{"formula": "rhombohedral In4Zn2Al6Be3S20", "sg": "R-3", "xc": "ML-r2SCAN+rVV10", "average linear thermal expansivity at T = 300 K [10⁻⁶/K]": 7}
{"formula": "tetragonal Cd3K7Br13", "sg": "I4/mcm", "xc": "ML-r2SCAN+rVV10", "effective mass of electrons [m_0]": 0.5}
{"formula": "rhombohedral Be2BaO3", "sg": "R-3m", "case": "O vacancy (VO)", "xc": "ML-r2SCAN with HSE06 band edges", "remark": "further charges may be stable", "(+1/0) thermodynamic transition level above the valence band edge [eV]": 3.6}
{"formula": "tetragonal MoAlBa2O6(112)", "sg": "I4/mmm", "case": "from the bulk band edges", "xc": "ML-r2SCAN+U", "VBM depth below vacuum [eV]": 4.4}
{"formula": "KxNa1−xNbO3 (x = 0.5)/SrSnO3 heterojunction, (001) orientation, at the in-plane lattice constant of PbTiO3", "xc": "an ML model of a dielectric-dependent hybrid+SOC", "remark": "this method failed a lab check", "CBM of SrSnO3 relative to K0.5Na0.5NbO3 [eV]": 0.9}
{"formula": "TaVB4", "sg": "P6/mmm", "case": "(10-12) surface", "xc": "ML-r2SCAN+rVV10", "E_vac − E_F [eV]": 4.6}
{"formula": "rhombohedral Co3BTiO8", "sg": "R-3m", "xc": "ML-DFT-HSE06", "estimated VBM–CBM gap [eV]": 3.1}
{"formula": "crystalline Mo3Pt on a-SiO2", "xc": "ML-DFT-r2SCAN", "remark": "a learned potential made the glass; this method failed a lab check", "Φ_m,eff [eV]": 4.4}
{"formula": "amorphous Al52In48 oxide", "xc": "ML-DFT-r2SCAN", "remark": "a learned potential made the glass", "ε_s": 12}
{"formula": "tetragonal Tl2Bi2O2SeS", "sg": "P4mm", "case": "neutral Bi vacancy (VBi), bismuth chemical potential at its upper limit", "xc": "ML-DFT-r2SCAN", "defect formation energy [eV]": 2.3}
{"formula": "hexagonal Mo3Zn2O8(10-10)", "sg": "P6_3mc", "case": "from the bulk band edges", "xc": "ML-DFT-HSE06", "VBM depth below vacuum [eV]": 6.7}
{"formula": "tetragonal ordered Mg0.25Cd0.75Te", "sg": "I-42m", "xc": "ML-DFT-r2SCAN", "effective mass of electrons [m_0]": 0.13}
{"formula": "BiLaWO6", "sg": "P-31c", "xc": "ML-DFT-r2SCAN", "effective mass of a hole (m*_h) [m_0]": 0.7}
{"formula": "amorphous Co59P22Al19", "xc": "ML-DFT-r2SCAN", "remark": "a learned potential made the glass", "formation energy relative to the pure elements [eV per atom]": -0.3}
{"formula": "amorphous Si64Fe20B16 oxide", "xc": "ML-r2SCAN with HSE06's shift", "remark": "a learned potential made the glass; this method failed a lab check", "estimated Tauc-plot optical bandgap [eV]": 5.1}
{"formula": "monoclinic Ba3As2Se2", "sg": "P2/c", "xc": "ML-DFT-r2SCAN", "bulk elastic modulus [GPa]": 35}